According to ML-r2SCAN+rVV10 with HSE06 band edges, Se on the B site in B1 Na3 Se3 in P2_1/m, #11 (defect formation energy minimized over growth conditions) (remark: further charges may be stable) has a defect formation energy at mid-gap of 1.10 eV.